Estimates from a network trained on simulations for materials that may not exist (not calculations).

According to ML-r²SCAN, a neutral silicon vacancy in TaSi2Ge2MoRh2 (Cm, no. 8) (in the silicon-rich limit) has an energy of formation of 2.18 eV.